crystal  space group  functional  result
cobalt diantimonide  I-43m, cubic  ML-r²SCAN  imaginary part of the interband dielectric function at 0.75 eV 7.7
Be2MgN2  Pnma, orthorhombic  ML-HSE06  predicted direct band gap 4.88 eV